Calculated results with some random noise added

Within approximate HSE06, a scandium–carbon defect pair (Sc_Si–C_Si) in 4H-SiC is found to have a complex binding energy for EF at the CBM (positive if bound) of 0.2 eV.
Within approximate HSE06, Ge on Si's site next to N on Si's site in diamond cubic Si (space group Fd-3m) is found to have a complex binding energy for EF at the CBM (positive if bound) of 0.59 eV.
A hydrogen–strontium defect pair (H_i–Sr_Hf) in baddeleyite-type HfO2 was studied in approximate HSE06, where its complex binding energy for EF at midgap (positive if bound) equals 0.58 eV.
Within approximate HSE06, a vacancy–phosphorus defect pair (V_O–P_Si) in alpha-quartz SiO2 (space group P3_221, #154) is found to have a complex binding energy for P_Si^{×} + V_O^{×} ⇌ (P_Si–V_O)^{×} (positive if bound) of 1.61 eV.
Within approximate HSE06, a vacancy–carbon defect pair (V_O–C_O) in monoclinic ZrO2 (space group P2_1/c, #14) (remark: C_O–v_O(+6) may not be converged; the host may rearrange around C_O(+4)) is found to have a complex binding energy for C_O^{••••} + V_O^{••} ⇌ (C_O–V_O)^{••••••} (positive if bound) of 0.07 eV.
B on Al's site next to Y on Al's site in wurtzite AlN (space group P63mc) was studied in approximate HSE06, where its E(0/−) - E_VBM equals 5.27 eV.